{"compound": "1L-HfSe2 contacted by osmium (10-10)", "method": "ML-r2SCAN+rVV10", "work of separation without relaxation [J/m^2]": 1.38}
{"compound": "1L-HfSe2 contacted by nickel disilicide (110)", "method": "ML-r2SCAN+rVV10", "work of separation without relaxation [J/m^2]": 0.36}
{"compound": "1L-MoSSe (Se side down) contacted by titanium disulfide", "method": "ML-r2SCAN+rVV10", "work of separation without relaxation [J/m^2]": 0.30}
{"compound": "1L-SnO contacted by osmium (10-10)", "method": "ML-r2SCAN+rVV10", "work of separation without relaxation [J/m^2]": 2.38}
{"compound": "1L-GeS contacted by Pt3Sn (111)", "method": "ML-r2SCAN+rVV10", "work of separation without relaxation [J/m^2]": 1.75}
{"compound": "1L-GeS contacted by Ti2CCl2", "method": "ML-r2SCAN+rVV10", "work of separation without relaxation [J/m^2]": 0.25}
{"compound": "1L-α-In2Se3 (octahedral indium down) contacted by tin (101)", "method": "ML-r2SCAN+rVV10", "work of separation without relaxation [J/m^2]": 0.48}
{"compound": "1L-Bi2Se3 contacted by hafnium nitride (100)", "method": "ML-r2SCAN+rVV10", "work of separation without relaxation [J/m^2]": 2.18}
{"compound": "monolayer α-In2Se3 (octahedral In down) on TiC(100)", "method": "ML-r2SCAN+rVV10", "work of separation without relaxation [J/m^2]": 0.57}
{"compound": "monolayer WSSe (Se side down) on NiTe2", "method": "ML-r2SCAN+rVV10", "work of separation without relaxation [J/m^2]": 0.30}
{"compound": "1L-arsenene contacted by lead (111)", "method": "ML-r2SCAN+rVV10", "work of separation without relaxation [J/m^2]": 0.41}
{"compound": "monolayer HfSe2 on Au(111)", "method": "ML-r2SCAN+rVV10", "work of separation without relaxation [J/m^2]": 0.58}
{"compound": "monolayer WS2 on HfN(100)", "method": "ML-r2SCAN+rVV10", "work of separation without relaxation [J/m^2]": 1.25}
{"compound": "monolayer HfS2 on Mo(110)", "method": "ML-r2SCAN+rVV10", "work of separation without relaxation [J/m^2]": 2.07}
{"compound": "1L-h-BN contacted by titanium nitride (100)", "method": "ML-r2SCAN+rVV10", "work of separation without relaxation [J/m^2]": 0.41}
{"compound": "1L-PtSe2 contacted by cadmium (10-10)", "method": "ML-r2SCAN+rVV10", "work of separation without relaxation [J/m^2]": 0.50}
{"compound": "1L-phosphorene contacted by rhenium (0001)", "method": "ML-r2SCAN+rVV10", "work of separation without relaxation [J/m^2]": 3.81}
{"compound": "1L-ZrSe3 contacted by osmium (10-10)", "method": "ML-r2SCAN+rVV10", "work of separation without relaxation [J/m^2]": 2.87}
{"compound": "1L-ZrS3 contacted by gold (110)", "method": "ML-r2SCAN+rVV10", "work of separation without relaxation [J/m^2]": 0.71}
{"compound": "1L-Bi2Te3 contacted by graphite", "method": "ML-r2SCAN+rVV10", "work of separation without relaxation [J/m^2]": 0.26}
{"compound": "1L-WSi2N4 contacted by zirconium carbide (100)", "method": "ML-r2SCAN+rVV10", "work of separation without relaxation [J/m^2]": 0.38}
{"compound": "1L-PtTe2 contacted by tin (101)", "method": "ML-r2SCAN+rVV10", "work of separation without relaxation [J/m^2]": 0.53}
{"compound": "1L-BiOCl contacted by vanadium nitride (100)", "method": "ML-r2SCAN+rVV10", "work of separation without relaxation [J/m^2]": 0.42}
{"compound": "1L-SnO contacted by hafnium (0001)", "method": "ML-r2SCAN+rVV10", "work of separation without relaxation [J/m^2]": 1.58}
{"compound": "1L-WSSe (Se side down) contacted by zinc (10-10)", "method": "ML-r2SCAN+rVV10", "work of separation without relaxation [J/m^2]": 0.40}
{"compound": "1L-WSi2N4 contacted by gold (111)", "method": "ML-r2SCAN+rVV10", "work of separation without relaxation [J/m^2]": 0.49}
{"compound": "1L-GeSe contacted by ruthenium (10-10)", "method": "ML-r2SCAN+rVV10", "work of separation without relaxation [J/m^2]": 3.93}
{"compound": "1L-WSe2 contacted by zirconium carbide (100)", "method": "ML-r2SCAN+rVV10", "work of separation without relaxation [J/m^2]": 0.49}
{"compound": "1L-WSSe (Se side down) contacted by gold (100)", "method": "ML-r2SCAN+rVV10", "work of separation without relaxation [J/m^2]": 0.67}
{"compound": "1L-Sb2Te3 contacted by titanium ditelluride", "method": "ML-r2SCAN+rVV10", "work of separation without relaxation [J/m^2]": 0.26}
{"compound": "1L-GeSe contacted by Pt3Sn (111)", "method": "ML-r2SCAN+rVV10", "work of separation without relaxation [J/m^2]": 1.69}
{"compound": "1L-PtSe2 contacted by gold (100)", "method": "ML-r2SCAN+rVV10", "work of separation without relaxation [J/m^2]": 0.90}